Hf3AlSbAs3Pd5 in P4mm, #99 by ML-r2SCAN → root mean square (RMS) electron velocity on the Fermi surface 5.08 ×10⁵ m/s